Approximate values from a learned model for possibly hypothetical materials (not first-principles results)

With ML-r2SCAN+U, we obtain for SrMg2CaF8 (space group Cmmm) an elastic tensor component C33 of 159 GPa. With ML-r²SCAN, we obtain for orthorhombic Rh5IrGa6 (space group Immm, No. 71) a R_min at the reflectivity dip of 42.9 %.